Learned estimates of DFT results for materials that may not exist (not calculations).

When Cd3 S4 Te1 Zn2 (Imm2, no. 44) is calculated with an ML model of an optimally tuned hybrid with spin-orbit coupling, the estimated band gap is 1.72 eV.
We ran ML-r²SCAN+rVV10 on Ir1 Mn1 O4 (I4_1md, no. 109) and found that its formation energy is -1.48 eV per atom.
When a solid solution of thallium in molybdenum at a temperature of 500 K is calculated with ML-r2SCAN, the free energy of segregation to grain boundaries is -1.38 eV.
We ran ML-r²SCAN+rVV10 on Bi2 Cs6 Sb11 Tl1 (C2/c, no. 15) (temperature: 300) and found that its mean lattice thermal conductivity with one isotope of each element at 300 K by the Boltzmann equation in r2SCAN is 0.240 W/(m K).
We ran ML-r²SCAN+rVV10 with HSE06 band edges on Fm-3m LiBr(100) on P4/nmm BaZrN2(001) and found that its valence offset (film less substrate) is -2.27 eV.
We ran ML-r2SCAN on B1 Bi1 O6 Sr2 (C2/m, no. 12) and found that its formation energy is -2.37 eV per atom.
We ran ML-r2SCAN on Fe3 Ru2 (P4/mmm, no. 123) and found that its plasma frequency is 4.38 eV.
We ran ML-r²SCAN+rVV10 on amorphous Sr28Sn25Te47 (remark: a learned potential made the glass) and found that its Young's modulus is 27.8 GPa.
When ScPd deposited on GaSb(001) is calculated with ML-r2SCAN, the interface energy is 0.21 J/m².
When Zr on Y's site in Y2TiO5 (Pnma) is calculated with ML-HSE06 (remark: further charges may be stable), the transition level above valence band (+1/0) is 4.40 eV.
We ran ML-r²SCAN with hybrid band edges on amorphous Al0.6Si0.4O1.03N0.44 on InP (remark: a learned potential made the glass; this method failed a lab check) and found that its electron barrier is 3.13 eV.
When BaTiO3/PbSnO3 on Ba0.5Pb0.5TiO3(001) is calculated with an ML model of a dielectric-dependent hybrid + spin-orbit coupling (remark: this method failed a lab check), the electron barrier from the first layer into the second is 0.24 eV.
We ran ML-PBEsol on Ga1 Hf3 La4 P8 (R-3m, no. 166) and found that its formation energy is -1.30 eV per atom.
We ran ML-r2SCAN on Ge2 Ir1 Ti6 (P-62m, no. 189) and found that its shear modulus is 72 GPa.
When ZrRuSi deposited on GaN(000-1) is calculated with ML-r2SCAN, the interface energy is 0.31 J/m².
When bilayer WS2 (group 160) is calculated with ML-r²SCAN+rVV10 (remark: this method failed a lab check), the work of separation is 0.344 J/m².